Estimates only: a machine-learned model predicted what each named method would give, and no value below is a calculation or measurement. Some random noise has been added.

ML-HSE06 predicts the binding energy (positive if they attract) (between neutral defects) for the vacancy-zirconium pair (V_O–Zr_Y) in cubic Y₂O₃ to be 0.1 eV.
Question: For a pair made of bismuth substituting for aluminum and sodium substituting for lanthanum in rhombohedral perovskite LaAlO₃, what is the binding energy (positive means attraction) for neutral defects in ML-HSE06? Answer: about 5.29 eV.
For nitrogen on the selenium site paired with phosphorus on the selenium site (N<sub>Se</sub>–P<sub>Se</sub>) in 2H-tungsten diselenide (P6<sub>3</sub>/mmc), the ML-HSE06 E<sub>b</sub> for neutral defects (positive means attraction) is 0.5 eV.
For Br on S's site next to interstitial Cu in zinc-blende ZnS (F-43m), ML-HSE06 gives the complex binding energy (positive if bound) for neutral pair from neutral constituents as 0.2 eV.
For the Cd_N–v_N center in sinoite (Si2N2O), ML-HSE06 gives the binding energy Eb (neutral defects, isolated defects minus complex) as about 1.9 eV.
If you need the defect binding energy (pair and separate parts all uncharged, positive means bound) for an added Mo atom on top of the layer and an added Mn atom on top of the layer in adjacent positions in the 1L WS2 lattice, ML-HSE06 gives 2.67 eV.
Result for Fe on C's site next to Ti on C's site in C (Fd-3m), ML-HSE06 level, E_bind (positive = bound) for neutral defects: 1.6 eV.
Entry for a complex of vanadium at the cadmium position and zinc at the cadmium position in cubic cadmium(II) telluride: ML-HSE06 binding energy E$_b$ for neutral defects (positive if bound) = 0.5 eV.
Question: For a nitrogen–chromium defect pair (N_O–Cr_i) in θ-alumina, what is the pair binding energy (energy released on pairing) for neutral defects in ML-HSE06? Answer: about 5.0 eV.
If ML-HSE06 is used for Bi on N's site next to Re on B's site in BN (F-43m), the resulting association energy (neutral defects, isolated defects minus complex) is 1.9 eV.
In ML-HSE06, the binding energy Eb (neutral pair from neutral constituents, > 0 is attractive) associated with interstitial Ru next to interstitial vanadium in cubic Y2O3 (Ia-3) is 1.7 eV.
Based on ML-HSE06, the binding energy of the complex for neutral pair from neutral constituents (positive means attraction) for As substituting for F adjacent to Bi substituting for F in Ca1 F2 (No. 225) is estimated at about 3.2 eV.
For a pair made of fluorine at an interstitial site and a substitutional lanthanum impurity at the tin site in α-SnO (P4/nmm), the binding energy (positive if they attract) (between neutral defects) expected from ML-HSE06 is 1.7 eV.
Modelling a complex of a Ti substitutional on Mg and an interstitial Mn atom (Ti_Mg–Mn_i) in magnesium oxide with ML-HSE06, one finds that the binding energy (positive if they attract) (between neutral defects) is 4.1 eV.
For the complex binding energy (neutral pair from neutral constituents, isolated defects minus complex) of Si replacing Sc neighboring Ti replacing Sc (SiSc–TiSc) in cubic Sc2O3 (#206), ML-HSE06 yields 0.3 eV.
Estimated binding energy (positive if they attract) (between neutral defects) for the (Nb_{i}–W_{i}) defect complex in bixbyite In2O3 (Ia-3, cubic) (ML-HSE06): 0.8 eV.
Entry for the nearest-neighbour pair of an adsorbed Pd atom and Si on the W sublattice in 1L WSe2: ML-HSE06 pair dissociation energy (energy needed to split the neutral pair into isolated neutral defects) = about 2.3 eV.
In this work, the complex binding energy (neutral defects, energy cost of separating the pair) for a complex of a C dopant on an As site and an Au dopant on an Al site in zinc blende aluminum arsenide (F-43m) at the ML-HSE06 level is about 0.6 eV.
